Neural-network predictions

Calculations on a (010) slab of monoclinic Rb2TlF3 (C2/m, no. 12) (from the bulk band edges) with ML-r2SCAN yield an electron affinity of 0.67 eV. Calculations on monoclinic K2Na6PrBi2Br17 (Pc, no. 7) with ML-r2SCAN+rVV10 yield a phonon contribution to the Helmholtz free energy (T = 1000 K) of -533 meV atom⁻¹. Calculations on monoclinic Rb4Li2Mg3ICl11 (C2/m, no. 12) with ML-r2SCAN+rVV10 shifted to the HSE06 gap yield an ideal solar cell efficiency η (thickness L = 0.5 μm, direct absorption) of 0.1 %. With ML-r2SCAN, we obtain for tetragonal La2CaNi4Sb3 (P-4m2, no. 115) a cohesion energy calculated with SO coupling of 4.27 eV/atom.